These calculated values have been blurred a little, so none is exact.

When a-Ti0.50Si0.50/Si interface model 15 with As_Si in plane 3 (site 4, 4 Si in the first shell) is treated with approximate r2SCAN (Ansatz, on VASP's structure, k points: 4), the segregation energy with respect to a bulk site is -0.60 eV.
For the segregation energy with respect to a bulk site for gallium incorporated interstitially in an amorphous Ti0.50Si0.50 film contacting Si (site 1 of sample 10, with 2 titanium and 8 silicon neighbors), the approximate r2SCAN (VASP, relaxed) value is -0.52 eV.
Question: For a-Ti0.50Si0.50/Si interface model 3 with In_Si in plane 3 (site 2, 4 Si in the first shell), what is the segregation energy with respect to a bulk site in approximate r2SCAN (VASP, relaxed)? Answer: about -1.16 eV.
For a-Co0.50Si0.50/Si interface model 2 with Sb_Si in plane 5 (site 1, 4 Si in the first shell), the segregation energy with respect to a bulk site expected from approximate HSE06 (VASP, unrelaxed) is about -0.40 eV.
If you need the segregation energy with respect to a bulk site for substitutional Al on Si site 1 (1 Ti and 4 Si neighbors) in layer 1 of the a-Ti0.50Si0.50/Si interface (sample 23), approximate HSE06 (VASP, unrelaxed, k points: 2) gives about -1.26 eV.
For a system consisting of the selenium dopant replacing germanium at site 4 of atomic plane 4 (coordinated by 3 Ge and 1 Si) at the interface between Si0.5Ge0.5 and amorphous Ti0.50(Si,Ge)0.50, sample 2, the approximate r2SCAN (VASP, relaxed) segregation energy with respect to a bulk site is about -0.40 eV.
Based on approximate r2SCAN (VASP, relaxed), the segregation energy with respect to a bulk site for B for Ge in the film (site 3, with 4 Ti and 3 Si as neighbours) at a contact of amorphous Ti0.50(Si,Ge)0.50 on Si0.5Ge0.5, wide sample 3 is estimated at about -1.12 eV.
We report the approximate HSE06 with spin–orbit coupling segregation energy with respect to a bulk site for the Se_Si defect at film site 4 of Si/a-Ti0.50Si0.50 interface sample 6 (coordination environment: 6 Ti, 1 Si) as -2.9 eV.
For P for Si in plane 2 (site 2, with 4 Si as neighbours) at a contact of amorphous Ni0.50Si0.50 on Si, sample 2, we find the approximate HSE06 (VASP, unrelaxed, k points: 2) segregation energy with respect to a bulk site to be -0.9 eV.
Our approximate r2SCAN (VASP, relaxed, k points: 4) estimate of the segregation energy with respect to a bulk site for B for Si in plane 1 (site 1, with 4 Si as neighbours) at a contact of amorphous Y0.33Si0.67 on Si, sample 4 is about 0.0 eV.
We report the approximate r2SCAN (VASP, relaxed) segregation energy with respect to a bulk site for wide model 1 of the a-Ti0.50Si0.50/Si interface with P_Si in plane 5 (site 8, 4 Si in the first shell) as -0.19 eV.
Approximate r2SCAN (Ansatz, unrelaxed) segregation energy with respect to a bulk site for substitutional B on Si site 2 (3 Co and 4 Si neighbors) in layer 1 of the a-Co0.50Si0.50/Si interface (sample 1): about -0.66 eV.
Within approximate HSE06 with spin–orbit coupling, the segregation energy with respect to a bulk site for the Se_Si defect coordinated to 1 Ge and 3 Si at site 1 in plane 2 of Si0.5Ge0.5/a-Ti0.33(Si,Ge)0.67 junction sample 4 comes to about -1.37 eV.
Evaluating the segregation energy with respect to a bulk site for substitutional S on Si site 1 (1 Ti and 4 Si neighbors) in layer 2 of the a-Ti0.50Si0.50/Si interface (sample 11) with approximate HSE06 with spin–orbit coupling gives about -1.9 eV.
For Sb substituting for Ge in plane 3 of the Si0.5Ge0.5/amorphous Ni0.50(Si,Ge)0.50 interface (site 4, coordinated by 4 Si, sample 2), we find the approximate r2SCAN (VASP, unrelaxed, k points: 4, spin orbit: False) segregation energy with respect to a bulk site to be -0.8 eV.
For the segregation energy with respect to a bulk site for C for Si in plane 1 (site 3, with 3 Co and 2 Si as neighbours) at a contact of amorphous Co0.50Si0.50 on Si, sample 4, the approximate HSE06 with spin–orbit coupling value is 0.57 eV.
